Machine-learning estimates, not calculations

surrogate r²SCAN+rVV10 gives R-3m KTbS2(10-14) on Fm-3m Li2Se(110) a separation work of 0.55 J m⁻². surrogate r²SCAN+rVV10 gives the Y2C(0001) (R-3m)/CaMg2Bi2(0001) (P-3m1) interface (remark: this method failed a lab check: work of separation) a separation work of 1.35 J m⁻². surrogate r²SCAN+rVV10 predicts that the SrCN2(01-12) (R-3m)/SrMnO3(110) (Pm-3m) interface has a separation work of 1.11 J m⁻². surrogate r²SCAN+rVV10 gives the Ru(10-10) (P6_3/mmc)/TaAs(103) (I4_1md) interface a separation work of 3.61 J m⁻². surrogate r²SCAN+rVV10 gives Ce(001) deposited on B-type pentoxide-structured Ta2O5(100) (remark: this method failed a lab check: a work of adhesion's change between two substrates) an ideal work of separation (W_sep) of 1.86 J m⁻². surrogate r²SCAN+rVV10 predicts that the PbCl2(100) (Pnma)/BeO(11-20) (P6_3mc) interface has a separation work of 0.39 J m⁻². surrogate r²SCAN+rVV10 predicts that the TeO2(110) (P4_12_12)/K2PtS2(001) (Immm) interface has a separation work of 0.8 J m⁻². surrogate r²SCAN+rVV10 predicts that Fm-3m SrCl2(110) on R-3 Ba2BiSbO6(10-14) has a separation work of 0.82 J m⁻². surrogate r²SCAN+rVV10 gives Im-3m Ta(111) on P63/mmc Er(0001) a separation work of 3.39 J m⁻². surrogate r²SCAN+rVV10 predicts that the Rb2TeCl6(110) (Fm-3m)/ThCu2P2(10-11) (P-3m1) interface has a separation work of 0.81 J m⁻². surrogate r²SCAN+rVV10 gives the IrGe4(0001) (P3_121)/Nb2GaC(0001) (P6_3/mmc) interface a separation work of 4.23 J m⁻². surrogate r²SCAN+rVV10 gives the ZrN(100) (Fm-3m)/V3Si(100) (Pm-3n) interface a separation work of 3.58 J m⁻². surrogate r²SCAN+rVV10 gives the AgAlSe2(101) (I-42d)/CaNb2O4(100) (Pbcm) interface a separation work of 1.1 J m⁻². surrogate r²SCAN+rVV10 predicts that the LaPd3(110) (Pm-3m)/TiRu(110) (Pm-3m) interface has a separation work of 4.04 J m⁻². surrogate r²SCAN+rVV10 gives the VN(100) (Fm-3m)/MgGeP2(101) (I-42d) interface (remark: this method failed a lab check: work of separation) a separation work of 1.03 J m⁻². surrogate r²SCAN+rVV10 gives Fm-3m Ir2P(111) on P63/mmc K3Sb(0001) (remark: this method failed a lab check: work of separation) a separation work of 1.08 J m⁻².